Machine-learning estimates, not calculations

compound, case, theory, remark, charge-state transition level (0/2-) under the CBM [eV]
baddeleyite-type HfO₂, complex formed by a Mg atom occupying a Hf lattice site and Be at an interstitial site, estimated HSE06, shallow levels aren't counted, 0.67